Q: What does ML-r²SCAN give for Al4As4CdMgTe2 in Pmn2_1, orthorhombic?
A: The predicted electronic band gap is 1.86 eV.

Task: estimate the ML-r2SCAN+rVV10 result for 1L BiOI supported on W(110).
Answer: unrelaxed work of separation W_sep 0.79 J/m^2

Task: estimate the ML-r²SCAN result for CdVY6 in Cmc2_1, orthorhombic.
Answer: formation energy -0.01 eV per atom

Task: estimate the ML-RPBE result for the Pt12Ti3V (114) surface in P4/mmm, tetragonal.
Answer: DFT-RPBE adsorption energy E_ads of S -1.77 eV

Task: estimate the ML-r²SCAN result for the Pb2Pd (101) surface in P4/mbm, tetragonal.
Answer: work function 3.97 eV

Task: estimate the ML-HSE06 with spin–orbit coupling result for In0.6875Ga0.3125As/In0.75Al0.25As0.75Sb0.25 on In0.875Al0.125As(001) (remark: this method failed a lab check).
Answer: conduction band offset (In0.75Al0.25As0.75Sb0.25 relative to In0.6875Ga0.3125As) 0.36 eV

Task: estimate the ML-r2SCAN+rVV10 result for a-As31Te31S23Ge15 (remark: a learned potential made the glass).
Answer: density 4.50 g/cm^3

Q: What does ML-r²SCAN give for a neutral N vacancy (V_{N}) in Ac3N5S2Ta2 in I4/mmm, tetragonal (μ_N at the N-rich limit)?
A: The ΔE_f is 2.44 eV.

Q: What does an ML model of the study of adsorption in HSE06 (starting from r2SCAN's structures) give for the Al2Mg (311) surface in Fm-3m, cubic?
A: The hybrid-DFT (HSE06) adsorption energy for *S is -1.94 eV.

Task: estimate the ML-r2SCAN+rVV10 with HSE06 band edges result for I-4 Cu2ZnSnSe4(100) on P3221 SiO2(10-10).
Answer: valence band offset (Cu2ZnSnSe4 relative to SiO2) 4.00 eV

Task: estimate the ML-r²SCAN result for In4Ru3 in I4_122, tetragonal.
Answer: predicted electronic band gap 0.00 eV

Task: estimate the ML model of the study of adsorption in HSE06 (starting from r2SCAN's structures) result for the (100) surface of Fe2MoMg in Fm-3m.
Answer: hybrid-DFT (HSE06) adsorption energy for *H -0.79 eV

Task: estimate the ML-HSE result for a neutral O vacancy (V_{O}) in AgO2Y in R-3m, rhombohedral (μ_O at the O-rich limit).
Answer: ΔE_f 4.56 eV

Q: What does ML-r2SCAN+rVV10 give for amorphous Te61Al27Ti12 oxide (remark: a learned potential made the glass)?
A: The density is 4.80 g/cm^3.

Q: What does ML-r2SCAN with HSE06 band edges give for Cl incorporated on the O sublattice (Cl_{O}) in NaO9P3Sr in P2_12_12_1, orthorhombic (at the defect's most favorable μ limit) (remark: further charges may be stable)?
A: The formation energy with the Fermi level at midgap is 1.65 eV.

Q: What does ML-r²SCAN give for the Ir5Zn (110) surface in P4/mmm, tetragonal?
A: The surface energy σ is 2.34 J/m^2.